ML-r²SCAN with HSE06 band edges predicts that the O_P defect in Ca₃Si₈P₁₄ (space group P2₁/c) (at the chemical potential limit most favorable to the defect) (remark: further charges may be stable) has a defect formation energy at mid-gap of 1.93 eV.
ML-r²SCAN+rVV10 with HSE06 band edges predicts that Ho on Ca's site in Ca3AsCl3 (space group Pm-3m) (in the growth that favours it most) (remark: further charges may be stable) has a defect formation energy at mid-gap of 0.16 eV.